Yb₃Lu₂Al₆Zn₂₄ intermetallic (I-4m2) by ML-r2SCAN => stiffness coefficient c11 164 GPa
cobalt protactinium telluride (CoPaTe₂) (R3m) by ML-r2SCAN+rVV10 => stiffness coefficient c11 101 GPa
Ta5Ge3 (C2/m) by ML-r2SCAN => stiffness coefficient c11 364 GPa
NiPd₆Cu intermetallic (C2/m) by ML-r2SCAN => stiffness coefficient c11 252 GPa
LaMgAsO (P4/nmm) by ML-r2SCAN => stiffness coefficient c11 151 GPa
Zn₂GeSiSb₄ (I-4) by ML-r2SCAN => stiffness coefficient c11 87 GPa
Ti8C2Hf3 (C2/m) by ML-r2SCAN => stiffness coefficient c11 219 GPa
Sr₃SnGa intermetallic (Pm-3m) by ML-r2SCAN+rVV10 => stiffness coefficient c11 57 GPa
ZrMn₂Al₅ intermetallic (I4/mmm) by ML-r2SCAN => stiffness coefficient c11 218 GPa
YPt4Au8 (I4/mmm) by ML-r2SCAN => stiffness coefficient c11 239 GPa
calcium zinc oxide (Ca₃ZnO) (Pm-3m) by ML-r2SCAN => stiffness coefficient c11 78 GPa
Cu₂CdGeSe₂O₂ (C2) by ML-r2SCAN => stiffness coefficient c11 110 GPa
Ag₂CdSiS₄ (I-42m) by ML-r2SCAN+rVV10 and r2SCAN => stiffness coefficient c11 85 GPa
CrZn₂Ag intermetallic (P4/mmm) by ML-r2SCAN => stiffness coefficient c11 153 GPa
Sr2Ag4Zn3Al (P-4m2) by ML-r2SCAN => stiffness coefficient c11 79 GPa
Ti₃CoNi₂ intermetallic (P4/mmm) by ML-r2SCAN => stiffness coefficient c11 228 GPa
Sr3Fe6BW4 (P63mc) by ML-r2SCAN => stiffness coefficient c11 178 GPa
iron scandium niobium oxide (Fe₄ScNb₃O₁₂) (Im-3m) by ML-r2SCAN => stiffness coefficient c11 318 GPa
Zr₃(PO₄)₄(O₂)₂ (P-1) by ML-r2SCAN => stiffness coefficient c11 84 GPa
strontium zinc antimonide (Sr₂ZnSb₂) (P3m1) by ML-r2SCAN => stiffness coefficient c11 87 GPa
Cd₅SeTe₄ (P4₂/nbc) by ML-r2SCAN+rVV10 and r2SCAN => stiffness coefficient c11 65 GPa
cadmium zinc selenide (Cd₇ZnSe₈) (F-43m) by ML-r2SCAN+rVV10 and r2SCAN => stiffness coefficient c11 68 GPa
Ba₄Cu₂Se₃S₃ (R3m) by ML-r2SCAN+rVV10 => stiffness coefficient c11 81 GPa
Y₃Pt₄Ga₂ intermetallic (C2/m) by ML-r2SCAN => stiffness coefficient c11 150 GPa